In place of calculations or measurements, all entries below give a machine-learned model's estimate of what the named method would yield. Some random noise has been added.

ML-r²SCAN puts the segregation energy per atom (most stable interface position minus a position inside the semiconductor) for an extra gold atom between lattice sites sitting between the Sn film and the Si(110) surface (remark: an idealized interface) at about -2.9 eV.
In ML-r²SCAN, the bulk-to-interface transfer energy (dopant energy at the best interface site minus that in the semiconductor) associated with an interstitial oxygen atom at the interface of Si(100) with an overlayer of YB2 (remark: an idealized interface) is -1.8 eV.
The bulk-to-interface transfer energy (dopant energy at the best interface site minus that in the semiconductor) obtained with ML-r²SCAN for a single selenium atom replacing Si placed at the LaIr2-on-Si(110) interface (remark: an idealized interface) is about -2.8 eV.
Using ML-r²SCAN, we find that the dopant segregation energy (best interface site relative to the semiconductor interior, negative if the interface is preferred) for tin substituting for Si placed at the ErS-on-Si(111) interface (remark: an idealized interface) is about -0.6 eV.
If ML-r²SCAN is used for boron on a host lattice site at the Cr/Ge(100) interface (remark: an idealized interface), the resulting dopant segregation energy is -0.6 eV.
Q: What is the ML-r²SCAN energy of segregation (dopant at the optimal interface site minus dopant in the semiconductor) for the nitrogen interstitial at the boundary between Ge(100) and a film of Y2Au (remark: an idealized interface)? A: -4.11 eV.
Note on Cu on Si(110) with an interstitial gold atom at the interface (remark: an idealized interface): dopant segregation energy with ML-r²SCAN is -2.28 eV.
For reference, the ML-r²SCAN segregation energy (best interface site versus semiconductor bulk, negative values favour pile-up) for the TiSe/Si(100) interface with an interstitial boron atom (remark: an idealized interface) is -2.9 eV.
The segregation energy (energy change on moving the dopant from inside the semiconductor to its most stable interface site) that ML-r²SCAN assigns to an interstitial palladium atom at the junction of Nb5Si3 and SiGe(100) (remark: an idealized interface) is about -1.73 eV.
In ML-r²SCAN, the segregation energy per dopant atom associated with the Zn_i defect where a-SiO1.22N0.52 meets Si(100) (remark: an idealized interface; a learned potential made the glass) is about -1.3 eV.
For reference, the ML-r²SCAN segregation energy per atom (most stable interface position minus a position inside the semiconductor) for an extra titanium atom between lattice sites at the buried interface of ErAu (relaxed from COD 1510124)-covered Si(111) (remark: an idealized interface) is about -0.8 eV.
